| Crystal | Functional | Remark | Conduction-band offset ΔE$_c$ (insulator relative to the semiconductor) [eV] |
|---|---|---|---|
| amorphous Ti$_{0.6}$Hf$_{0.4}$O$_2$–Si interface | ML-r2SCAN with hybrid band edges | a learned potential made the glass; this method failed a lab check | 0.37 |
| amorphous Hf0.8P0.2O2.1 on GaN | ML-r2SCAN with hybrid band edges | a learned potential made the glass; this method failed a lab check | 2.48 |